Neural-network predictions for materials that may not exist (not simulated directly)

## Tl₂Sr(SeO₄)₂ (R3̄m)
ML-r2SCAN+rVV10 results
formation enthalpy: -1.38 eV atom⁻¹